# Machine-learning estimates for possibly hypothetical materials

Task: estimate the ML model of the study of adsorption in HSE06 (starting from r²SCAN's structures) result for the (10-2) surface of Ba3Si2N2 (P21/m).
Answer: energy of adsorption of COOH from the Heyd–Scuseria–Ernzerhof (HSE06) functional -1.88 eV

Task: estimate the ML-RPBE result for the (10$\bar{1}$) Ni$_2$Zr$_2$As$_3$ surface (C2/m).
Answer: N adsorption energy (RPBE) 0.36 eV

Q: What does ML-RPBE give for the (210) C$_3$P$_4$ surface (P$\bar{4}$3m)?
A: The OH adsorption energy (RPBE) is -0.42 eV.

Task: estimate the ML-RPBE result for the (111) AlNb$_2$Ta surface (P4$_2$/mmc).
Answer: O adsorption energy (RPBE) -2.41 eV